At the ML-r²SCAN with HSE06 band edges level, Li on Zn's site in BaScAlZnF10 in P21/c (remark: further charges may be stable) shows an ε(0/-1) − E_v of 2.23 eV.
At the ML-DFT-r2SCAN level, Ag₄MoO₅ in P2₁/c, monoclinic (temperature: 300) shows a r2SCAN-BTE orientationally averaged lattice thermal conductivity at 300 K in the isotopically pure limit of 0.78 W/(m K).